These calculated values have been blurred a little, so none is exact

According to approximate HSE06, a V_Si vacancy beside a N_C substitution in 4H-SiC (remark: N_C–v_Si can rearrange into a lower defect; v_Si can rearrange into a lower defect) has an energy gain upon N_C(+1) + v_Si(-3) → N_C–v_Si(-2) of 3.05 eV.